Approximate values from a learned model for materials that may not exist (not simulated directly)

When Y4Sc4Al4CuNi (P31m) is calculated with ML-r2SCAN, the interband part of Im ε(ω) at a photon energy of 1.5 eV is 23.9.

We ran ML-r2SCAN on Sr3Ga4B2 (C2/m) and found that its interband part of Im ε(ω) at a photon energy of 1.5 eV is 13.3.

When Sn2Ca2As2P (C2/m) is calculated with ML-r²SCAN+rVV10, the interband part of Im ε(ω) at a photon energy of 1.5 eV is 7.1.

When SrZnSn5 (C2/m) is calculated with ML-r2SCAN, the interband part of Im ε(ω) at a photon energy of 1.5 eV is 34.6.

We ran ML-r2SCAN on Au2NiCeSr4 (P63/mmc) and found that its interband part of Im ε(ω) at a photon energy of 1.5 eV is 16.7.

We ran ML-r2SCAN on Bi4Ni4Ba3 (Immm) and found that its interband part of Im ε(ω) at a photon energy of 1.5 eV is 14.4.

We ran ML-r2SCAN on In6Y5As4 (P2/m) and found that its interband part of Im ε(ω) at a photon energy of 1.5 eV is 23.1.

We ran ML-r2SCAN on CuNiCoSi (F-43m) and found that its interband part of Im ε(ω) at a photon energy of 1.5 eV is 22.4.

When Ca3Sn5 (P-62m) is calculated with ML-r2SCAN, the interband part of Im ε(ω) at a photon energy of 1.5 eV is 26.3.

When Ni4GeSi3 (I4/mmm) is calculated with ML-r2SCAN, the interband part of Im ε(ω) at a photon energy of 1.5 eV is 22.5.

We ran ML-r2SCAN on PdCu2Zr2 (Cmmm) and found that its interband part of Im ε(ω) at a photon energy of 1.5 eV is 23.9.

We ran ML-r2SCAN on Ga5Ca (Cmmm) and found that its interband part of Im ε(ω) at a photon energy of 1.5 eV is 48.3.